# Output of a DFT surrogate (not calculations)

Calculations on MgIn2N4 (Pmma) with ML-hybrid DFT (HSE06) yield an estimated band gap Eg of 1.01 eV.
With ML-hybrid DFT (HSE06), we obtain for Cs2ZnBi2Pb2Cl14 (P312) an estimated band gap Eg of 4.49 eV.
Calculations on Sc6Pa2Tl5F33 (Cmmm) with ML-hybrid DFT (HSE06) yield an estimated band gap Eg of 4.93 eV.
Calculations on Tl2TeO3 (Pban) with ML-hybrid DFT (HSE06) yield an estimated band gap Eg of 2.89 eV.
With ML-hybrid DFT (HSE06), we obtain for Ag3AlSiS5 (Cc) an estimated band gap Eg of 2.61 eV.
With ML-hybrid DFT (HSE06), we obtain for ZnMnIn4Se8 (P-4) an estimated band gap Eg of 1.98 eV.
Calculations on FeGeF7 (P2_1/c) with ML-hybrid DFT (HSE06) yield an estimated band gap Eg of 5.06 eV.
Calculations on MnGeO3 (Aea2) with ML-hybrid DFT (HSE06) yield an estimated band gap Eg of 2.64 eV.
Calculations on LiTi23N28 (Pmma) with ML-hybrid DFT (HSE06) yield an estimated band gap Eg of 0.00 eV.
With ML-hybrid DFT (HSE06), we obtain for Sr2Ge3O8 (P6_3mc) an estimated band gap Eg of 4.14 eV.
With ML-hybrid DFT (HSE06), we obtain for Au2Hf2O5 (P2/m) an estimated band gap Eg of 1.44 eV.
Calculations on LiNbMoO6 (P-421m) with ML-HSE06+D3 yield an estimated band gap Eg of 3.47 eV.
With an ML model of an optimally tuned hybrid with spin-orbit coupling, we obtain for HgWSiTeSe2 (P3m1) an estimated band gap Eg of 0.71 eV.
With ML-DD-r2SCANH with spin-orbit coupling, we obtain for BaSc2S4 (Cmcm) an estimated band gap Eg of 2.13 eV.
Calculations on ZrAuGe (P6_3/mmc) with ML-hybrid DFT (HSE06) yield an estimated band gap Eg of 0.00 eV.
Calculations on AlSb (P63mc) with ML-DD-RSH-CAM with spin-orbit coupling yield an estimated band gap Eg of 1.52 eV.